Estimated by a model fitted to DFT

baddeleyite-type HfO2, phosphorus at an oxygen site next to a potassium interstitial
functional: ML-estimated HSE06
remark: shallow levels aren't counted
+6/+4 ionization level above the VBM: 1.72 eV

4H-SiC [P63mc], complex of Ge at a Si site and a S_Si substitution
functional: ML-predicted HSE06
binding energy (positive if they attract) (between neutral defects): 0.04 eV

theta-Al2O3, As_Al-N_O pair
functional: surrogate HSE06
stabilization energy of the pair in As_Al(+2) + N_O(0) → As_Al–N_O(+2): 0.58 eV